Approximate values from a learned model for known or invented materials:

BaSrCa₆Se₈ in No. 123 / ML-r2SCAN+rVV10 / effective hole mass 0.75 mₑ
NaLi2AcAs2 in P-3m1 / ML-r²SCAN / effective hole mass 0.50 mₑ
FeTe₃(PO₄)₆ in No. 1 / ML-r2SCAN+U / effective hole mass 15.3 mₑ
Zn₅OS₄ in No. 36 / ML-r²SCAN / effective hole mass 1.17 mₑ
Ni4GeO6 in Pmma / ML-r2SCAN+U / effective hole mass 2.55 mₑ
NaBaSc(BO3)2 in R-3 / ML-r²SCAN / effective hole mass 2.29 mₑ
AgYGeO₄ in No. 2 / ML-r²SCAN / effective hole mass 3.9 mₑ
Cs₂RbNa₂GaAg₂As₃ in No. 2 / ML-r2SCAN+rVV10 / effective hole mass 1.46 mₑ
Al2MgGeO6 in Aem2 / ML-r²SCAN / effective hole mass 3.4 mₑ
Tl₃Er(PO₄)₂ in No. 164 / ML-r²SCAN / effective hole mass 2.52 mₑ
C₁₆H₂₈N₂O₁₀TiS₄ in No. 2 / ML-r2SCAN+rVV10 / effective hole mass 9.1 mₑ
C₈H₈N₂O₄ in No. 2 / ML-r²SCAN / effective hole mass 6.7 mₑ
TlGeBr2Cl in C2 / ML-r2SCAN+rVV10 / effective hole mass 0.185 mₑ
C₆H₅ClN₂O in No. 14 / ML-r2SCAN+rVV10 / effective hole mass 6.3 mₑ
Rb2NpAu2Se2S2 in I222 / ML-r2SCAN+rVV10 / effective hole mass 1.41 mₑ
Ca₄ZrN₄ in No. 215 / ML-r2SCAN, averaged at 300 K, over all directions / direction-averaged hole mass 3.3 mₑ